Surrogate-model predictions

According to ML-predicted HSE, the W_{Si}-N_{i} associate in 3C-SiC [F-43m, no. 216] has an Eb (neutral defects, isolated defects minus complex) of 1.87 eV.